Machine-learning estimates, not calculations

Calculations on the V_O-Cu_i pair in θ-Al2O3 with ML-estimated HSE06 yield a binding energy associated with v_O(0) + Cu_i(-1) → v_O–Cu_i(-1) of 1.63 eV.

With surrogate HSE06, we obtain for a single Mn interstitial next to one H atom in an interstitial position in ferroelectric orthorhombic HfO2 a binding energy associated with H_i(+1) + Mn_i(+1) → H_i–Mn_i(+2) of 0.03 eV.

Calculations on the Fe_Zn substitutional defect and a single Sr atom replacing Zn side by side in crystalline InGaZnO4, with Ga and Zn ordered in rows with surrogate HSE06 yield a pair binding energy for a Fermi level at the valence band's top of 0.02 eV.

Calculations on the Cu_Y-Zn_Y pair in bixbyite Y2O3 with ML-estimated HSE06 yield a binding energy (positive if they attract) (Cu_Y(0) + Zn_Y(-1) → Cu_Y–Zn_Y(-1)) of 0.79 eV.

With surrogate HSE06, we obtain for Al on Zr's site next to interstitial N in monoclinic ZrO2 a complex binding energy with E_F at the host's own trapped hole's level of 2.26 eV.

With ML-estimated HSE06, we obtain for Be at an interstitial site in the first coordination shell of a vacancy on the Al sublattice in wurtzite AlN a neutral complex dissociation energy of 8.42 eV.

With ML-HSE06, we obtain for O at a N site paired with interstitial Ga in wurtzite GaN (space group P63mc) a binding energy for O_N(+1) + Ga_i(+1) + 2 e⁻ → O_N–Ga_i(0) of 0.82 eV.

Calculations on the Ca_Hf-Zr_i complex in HfZrO4 (space group Pc) (an ordered alloy) with ML-estimated HSE06 yield a defect-pair binding energy for Ca_Hf(-2) + Zr_i(0) → Ca_Hf–Zr_i(-2) of 0.44 eV.

With estimated HSE06, we obtain for an interstitial Si atom as a nearest neighbour of Be at an interstitial site in silicon a binding energy evaluated at the valence band's top of 0.61 eV.

With ML-HSE06, we obtain for substitutional sulfur on the oxygen sublattice next to an O_i interstitial in bixbyite In2O3 an energy gain upon S_O(+4) + O_i(+1) → S_O–O_i(+5) of 2.06 eV.

With ML-estimated HSE06, we obtain for the Mg_Si substitutional defect with the Ag-on-Si substitution as its nearest neighbour in α-quartz SiO2 (space group P3221) a binding energy (positive if they attract) (Ag_Si(-3) + Mg_Si(-2) → Ag_Si–Mg_Si(-5)) of -2.84 eV.

With surrogate HSE, we obtain for B substituting for C next to vanadium substituting for C in 4H-SiC a binding energy (positive if they attract) (B_C(0) + vanadium_C(+1) → B_C–vanadium_C(+1)) of 0.94 eV.